Machine-learning estimates, not calculations

Compound & Symmetry & Case & Theory & Remark & Result \\
\hline
hafnon, HfSiO4 & - & C on Hf's site next to Ti on Hf's site & surrogate HSE06 & - & neutral binding energy 0.4 eV \\
SrTiO3 & I4/mcm & migration of interstitial zinc, tetragonal, charge 0 & ML-estimated HSE06 & - & kinetic barrier to long-range diffusion 1.11 eV \\
α-quartz GeO2 & - & vacancy of O next to interstitial Cu & ML-predicted HSE06 & shallow levels aren't counted & +1/-1 thermodynamic level below the CBM 0.9 eV \\
α-Al2O3 & - & one Sn atom in place of a host Al atom and the Mg_Al substitutional defect side by side & ML-HSE06 & - & binding energy of the -2 complex -0.31 eV \\